Rough figures, taken from calculations and perturbed at random.

For Ge migration by the vacancy mechanism in Al2O3 (C2/m, θ-phase, on Al's site, paired with a vacancy of Al, charge -2), approximate HSE06 hybrid DFT gives the top of the highest hop in which the guest moves as 3.40 eV.
The approximate HSE06 hybrid DFT functional places the transition level below conduction band (0/-1) for As on the B site paired with a vacancy on the B sublattice in cubic boron arsenide at about 0.96 eV.
Here the conduction offset (film less substrate) for cubic MgSe2(100) deposited on trigonal Er2O2Se(0001) (remark: 4f levels left out) is given by approximate r2SCAN+rVV10 with HSE06 band edges as -1.14 eV.
The table lists the approximate r2SCAN meta-GGA segregation energy (from the interior of Si) for substitutional Mg on the Si site at the GaP/Si(001) interface (0.84 × 10¹⁴ atoms per square centimeter) as -1.93 eV.
Turning to a C-on-O substitution paired with a C-on-O substitution in ordered Hf0.5Zr0.5O2 (#7, atomically ordered alloy) (remark: a level of C_O–C_O may be missing), the approximate r2SCAN meta-GGA metastable transition level above valence band (+5/+4) amounts to -0.15 eV.
The migration barrier (within the (1 0 0) plane) that approximate r2SCAN meta-GGA assigns to Sr migration by the vacancy mechanism in HfO2 (P21/c, monoclinic, on Hf's site, paired with a vacancy of Hf, charge -6) (remark: The guest and the vacancy have formal charges of one sign, so they may repel, and be kept together only by the definition) is 3.08 eV.
